| formula | symmetry | functional | result |
|---|---|---|---|
| Ti4Nb3Si2Pd24 | C2/m, No. 12 | ML-DFT (r2SCAN) | Im ε_inter at ħω = 1.25 eV 38.2 |
| SbPS3 | Pnma | ML-r²SCAN+rVV10 shifted to the HSE06 gap | direct optical absorption onset E_onset at 10 μm⁻¹ 2.41 eV |
| Zr6Te5 | Amm2 | ML-r²SCAN+rVV10 | worst-axis ρ0λ 67 ×10⁻¹⁶ Ω m² |
| Nb3MoZn2 | Pmmm, No. 47 | ML-DFT (r2SCAN) | plasma frequency along the direction where it is highest 4.74 eV |
| Ho3Sb5Se10 | C2/m, No. 12 | ML-r²SCAN+rVV10 | lattice vibrational free energy at 298 K -54 meV per atom |
| SrZnSb2O7 | P21/c, No. 14 | ML-DFT (r2SCAN) | energy separation to the next conduction band 1.63 eV |
| Ba6Li3AlFe2O12 | P21/m, No. 11 | ML-r²SCAN+rVV10 | largest gap in the phonon spectrum 43 cm^-1 |
| Te2Pt3Se8 | Pbam, No. 55 | ML-DFT (r2SCAN) | average acoustic velocity 1.66 km s⁻¹ |